Within ML-DFT (r2SCAN), V(Cu)⁰ in Cu₃PSe₂O₂ in C2 (Cu-rich chemical potentials) is found to have a defect formation energy of -0.21 eV.

V(Sn)⁰ in Gd₃Sn in Pm3̄m (Sn-rich chemical potentials) was studied in ML-DFT (r2SCAN), where its defect formation energy equals 3.74 eV.

Within ML-DFT (r2SCAN), V(O)⁰ in Mo₂SiO₆ in P2₁/c (O-rich chemical potentials) is found to have a defect formation energy of 5.00 eV.

Within ML-DFT (r2SCAN), a neutral Ge vacancy in Ni2Ge5Ir6Ru in R3m (Ge-rich) is found to have a defect formation energy of 2.30 eV.

V(Ir)⁰ in BiHf₃Ir₂S₂ in P3m1 (Ir-rich chemical potentials) was studied in ML-DFT (r2SCAN), where its defect formation energy equals 1.20 eV.

V(Al)⁰ in Mg₅Zn₆Al in Immm (Al-rich chemical potentials) was studied in ML-DFT (r2SCAN), where its defect formation energy equals 0.59 eV.

Within ML-r2SCAN+rVV10, V(Te)⁰ in KGaTe₂ in I4/mcm (Te-rich chemical potentials) is found to have a defect formation energy of 2.31 eV.

Within ML-r2SCAN+rVV10, V(In)⁰ in Be₂InSiAs₄ in I4̄ (In-rich chemical potentials) is found to have a defect formation energy of 2.84 eV.

V(P)⁰ in ordered Ga₀.₈₇₅In₀.₁₂₅P in F4̄3m (P-rich chemical potentials) was studied in ML-DFT (r2SCAN), where its defect formation energy equals 3.57 eV.

A neutral C vacancy in Ta2B3Te2W6CS6 in Pmm2 (C-rich) was studied in ML-DFT (r2SCAN), where its defect formation energy equals 2.53 eV.

A neutral Pd vacancy in Er2PdIr3 in P63/mmc (Pd-rich) was studied in ML-DFT (r2SCAN), where its defect formation energy equals 2.01 eV.

Within ML-DFT (r2SCAN), V(N)⁰ in Hf₄PdN₂ in Cmcm (N-rich chemical potentials) is found to have a defect formation energy of 4.22 eV.